Estimates for ideal, clean interfaces

P42/mnm MnO2(100) on Pm-3m RbCaF3(100); surrogate r2SCAN+rVV10; work of separation 0.81 J/m²
tetragonal FePd (001)/hexagonal WN (10-10) interface; surrogate r2SCAN+rVV10; work of separation 3.52 J/m²
Nb(110) on Sr2TiO4(001) (K2NiF4 structure); surrogate r2SCAN+rVV10 (remark: this method failed a lab check: a work of adhesion's change between two substrates); work of separation 1.38 J/m²
cubic BP (110)/trigonal AlPO₄ (10-10) interface; surrogate r2SCAN+rVV10; work of separation 0.84 J/m²
MoSi2-type TaNi₂ (001)/rhombohedral BaSnF₆ (10-10) interface; surrogate r2SCAN+rVV10 (remark: this method failed a lab check: work of separation); work of separation 0.66 J/m²